Machine-learning estimates for real and hypothetical materials (not calculations)

* HfOsRh₆Zr₆ [Pmmn, no. 59], (001) facet: ML-r²SCAN workfunction 4.06 eV